Estimates, from a fitted model

# ML-estimated transverse sound velocity [km·s⁻¹]; ML-estimated enthalpy of formation from the elements [eV/atom]; ML-estimated bulk modulus [GPa]; ML-estimated shear modulus μ [gigapascals]
BaSnSrAs<sub>2</sub>: 2.15 -1.01 39.5 24